Machine-learning estimates, not calculations

## Pt2B(0001)/TiN(100) interface
estimated r2SCAN+rVV10 results
W_sep: 2.22 J m-2

## Ti3Al(0001)/Ba3V2O8(0001) interface
estimated r2SCAN+rVV10 results
remark: this method failed a lab check: work of separation
W_sep: 1.05 J m-2

## Re(0001)/monoclinic tungsten trioxide-type WO3(001)
estimated r2SCAN+rVV10 results
remark: this method failed a lab check: a work of adhesion's change between two substrates
W_sep: 1.13 J m-2

## P63/mmc Co(10-11) on Fm-3m Pt(111)
estimated r2SCAN+rVV10 results
W_sep: 4.7 J m-2